Surrogate-model predictions for materials that may not exist

Compound  Symmetry  Functional  Remark  Result
Bi2Te3(0001) (R-3m) deposited on ZnSe(110) (F-43m)  -  ML-r2SCAN+rVV10  this method failed a lab check  work of separation 0.24 J/m²
cubic KPdP(100) surface  P213  ML-r2SCAN meta-GGA  -  adsorption energy of H by r2SCAN -0.23 eV